Crystal; Space group; System; Theory; Isotope-pure κ_ph at T = 300 K, averaged over directions (BTE, r2SCAN) [W/mK]
PtGeO4; P2/m, no. 10; temperature: 300; ML-DFT-r2SCAN; 36